| Crystal | Symmetry | Case | Functional | Remark | Result |
|---|---|---|---|---|---|
| W3PdB3 | Cmcm | (114) surface | ML-r2SCAN | - | γ_surf 2.7 J m⁻² |
| KY2AgO4 | P-3m1 | - | ML-r2SCAN | - | m_h 3 mₑ |
| MgICl | Pnma | for T = 300 K | ML-r2SCAN+rVV10 | - | κ_L (isotopically pure) 2.0 W/mK |
| Ca2SnP2 | P2_1/c | - | ML-r2SCAN | - | incompressibility 48 GPa |
| Ba3ScBi3 | Cmce | substitutional vanadium on the Sc site | an ML model of the study of a defect (r2SCAN+rVV10, against HSE06's band edges) | further charges may be stable | defect formation energy E_f (E_F at midgap, most favorable chemical potentials) 0.9 eV |
| bcc Nb | - | isolated Ba solute atom | ML-r2SCAN | - | enthalpy of solution from the pure element 4.0 eV |
| KGeSi2S3 | C2/m | - | ML-r2SCAN+rVV10 | - | predicted electronic band gap 1.4 eV |
| Mg5Ga3 | I4/mcm | V_Mg migration, path: the easiest | ML-r2SCAN on a learned potential's paths | - | migration barrier 0.4 eV |
| Au(111)/single-layer GeSe | - | - | ML-r2SCAN+rVV10 | - | work per unit area to rigidly separate the interface 0.9 J m⁻² |
| AcAsSe3 | P2_1/c | - | ML-r2SCANh | - | static ε_r 14 |
| Y3Sr5Mn4Co4O24 | Cm | - | ML-HSE06 | - | predicted electronic band gap 0.2 eV |
| K-doped Mo at 550 K | - | - | ML-r2SCAN | - | Gibbs energy of GB segregation -2.3 eV |